| Crystal | Space group | System | Functional | Remark | Result |
|---|---|---|---|---|---|
| Nb2Se (001) [C2/m] on top of AlN (11-20) [P63mc] | - | - | ML-r2SCAN+rVV10 | this method failed a lab check | work per unit area to separate the interface into two free surfaces 1.04 J m-2 |
| monolayer WS2/a-YO1.09N0.27 interface | - | - | ML-r2SCAN with hybrid band edges | a learned potential made the glass; this method failed a lab check | conduction band discontinuity (barrier for electrons) 2.60 eV |
| melt-quenched amorphous Zn25.6Mg11.4Ge7.3Sn1.4O54.3 | - | - | ML-r2SCAN+rVV10 | a learned potential made the glass | mass density (ρ) 4.82 g/cm³ |
| Ca2Ba2SbAsO9 | R3, rhombohedral | (Ca_As + As_Ca) defect complex, charge: 0 | ML-DFT-r2SCAN | - | energy cost of swapping two nearby atoms 3.12 eV |
| melt-quenched amorphous Ga14.2Ge9.3In9.3Hf4.5O62.8 | - | - | ML-r2SCAN+rVV10 | a learned potential made the glass | mass density (ρ) 6.00 g/cm³ |
| Zn4CdS5 | I-4m2, tetragonal | Li atom occupying a Cd lattice site | ML-r2SCAN with HSE06 band edges | further charges may be stable | acceptor ionization energy (0/−) 0.26 eV |
| diindium trioxide | Ia-3, cubic | Cl atom occupying an O lattice site | ML-r2SCAN with HSE06 band edges | further charges may be stable | (+/0) thermodynamic transition level above the valence band edge 2.58 eV |
| film of Cu (001) on BaO (110) (rock salt type) | - | - | ML-r2SCAN+rVV10 | this method failed a lab check | reversible work per unit area to separate the interface into two free surfaces 1.14 J m-2 |
| PdNi7Fe4 | P-1, triclinic | (010) facet | ML-DFT-r2SCAN | - | surface formation energy 2.23 J m-2 |
| interface of LaInO3 with BaxPb1−xZrO3 (x = 0.5) grown on SrZr0.5Hf0.5O3(001) | - | - | an ML model of a dielectric-dependent hybrid + SOC | this method failed a lab check | VBO (LaInO3 relative to Ba0.5Pb0.5ZrO3) -0.37 eV |
| LiAlV2Te4 | P2/m | - | ML-r2SCAN+U | - | estimated bandgap 0.53 eV |
| sodium monosulfide | Fm-3m, cubic | Na vacancy, in the growth that favours it most | ML-r2SCAN+rVV10 with HSE06 band edges | further charges may be stable | formation energy with the Fermi level at midgap 0.67 eV |
| Mg5P2Te2 | P42/nmc, tetragonal | (001) facet | ML-r2SCAN+rVV10 | - | valence band maximum below the vacuum level 5.36 eV |
| ReSnO4Cl | Pmn21, orthorhombic | (010) facet | an ML model of the study of adsorption in HSE06+D4 (starting from r2SCAN+rVV10's structures) | - | ΔE_S* (HSE06+D4) 1.13 eV |
| a-La-Y-Ta-O (cation ratio La:Y:Ta = 62:30:8) | - | - | ML-r2SCAN+rVV10 | a learned potential made the glass | mass density (ρ) 6.13 g/cm³ |
| Sn2Rh3Mg2 | R-3m, rhombohedral | - | ML-DFT-r2SCAN | - | bare plasma frequency ωpl 4.77 eV |
| As in Cu at 500 K | - | - | ML-DFT-r2SCAN | - | Gibbs free energy of grain boundary segregation -0.62 eV |
| AlH6P3O6 | R-3, rhombohedral | - | ML-r2SCAN+rVV10 | without LO-TO splitting | highest-frequency Γ mode without LO–TO splitting 2466 cm^-1 |
| GaHgCl3 | P21, monoclinic | (30-1) facet, from the bulk band edges | ML-r2SCAN+rVV10 | - | valence band maximum below the vacuum level 7.02 eV |
| LaSbS3 | P21/c | - | ML-r2SCANh | - | static εr 17.0 |
| MnWTa4 | P4/mmm, tetragonal | - | ML-DFT-r2SCAN | - | enthalpy of formation -0.06 eV/atom |
| TiCr2LiS6 | P-3m1, trigonal | (Cr_Ti + Ti_Cr) defect complex, charge: 0 | ML-r2SCAN+rVV10 | - | energy cost of swapping two nearby atoms -0.11 eV |
| Hf12Zn3Ir6RuPt2 | R-3m | - | ML-DFT-r2SCAN | - | enthalpy of formation -0.83 eV/atom |
| TiTh2H | Fmmm, orthorhombic | - | ML-r2SCAN, quasi-harmonic to first order | - | average linear CTE at 300 K (r2SCAN) 9.8 ppm/°C |
| amorphous Fe63Co25B12 | - | - | ML-DFT-r2SCAN | a learned potential made the glass | formation energy per atom 0.05 eV/atom |
| Al solute in Ta at 850 K | - | - | ML-DFT-r2SCAN | - | Gibbs free energy of grain boundary segregation -0.62 eV |
| K5Sm4Si4O16F | I-4 | - | ML-DFT-r2SCAN | - | hole effective mass mp* 12.6 mₑ |
| In2ZrMg | P4/mmm, tetragonal | (Mg_In + In_Mg) defect complex, charge: 0 | ML-DFT-r2SCAN | - | energy cost of swapping two nearby atoms 0.59 eV |
| Sn3ZnSr2 | Cm, monoclinic | (010) facet | ML-DFT-r2SCAN | - | work function Φ 3.62 eV |
| Fm-3m TiN(100) on I4/mmm Cs2HgO2(001) | - | - | ML-r2SCAN+rVV10 with HSE06 band edges | this method failed a lab check | Ec − EF at the interface 2.16 eV |
| SnAgNaS3 | P1, triclinic | - | ML-DFT-HSE06 | - | estimated bandgap 2.08 eV |
| TiTe on GaSb(001) | - | - | ML-r2SCAN with HSE06 band edges | this method failed a lab check | Ec − EF at the interface 0.46 eV |